Approximate values from a learned model for materials that may not exist

crystal, symmetry, case, method, remark, result
Os(0001)–Ta2O5(100) (B-type pentoxide type) interface, -, -, ML-r2SCAN+rVV10, this method failed a lab check, work of separation 1.36 J/m²
ZnSnP2, I-42d, "neutral P vacancy, P-rich", ML-r2SCAN+rVV10, -, formation energy 2.01 eV
a-TiO1.71N0.19 deposited on SiGe, -, -, ML-r2SCAN with hybrid band edges, a learned potential made the glass; this method failed a lab check, electron barrier 0.30 eV
94.7HfO2-3.7Al2O3-1.6La2O3 glass (mol%), -, -, ML-r2SCAN+rVV10, a learned potential made the glass, density 9.08 g/cm³
a-La0.7Be0.3O1.35 deposited on 4H-SiC, -, -, ML-r2SCAN with hybrid band edges, a learned potential made the glass; this method failed a lab check, electron barrier 0.48 eV
Ni3Au/a-HfSiO4 interface, -, -, ML-DFT-r2SCAN, a learned potential made the glass, unrelaxed work of separation 0.62 J/m²
Al3O4F, Cmcm, (041) surface, ML-DFT-r2SCAN, -, ionization energy 7.51 eV
RuAl(110)–LaOCl(001) (matlockite type) interface, -, -, ML-r2SCAN+rVV10 with HSE06 band edges, -, electron barrier 1.74 eV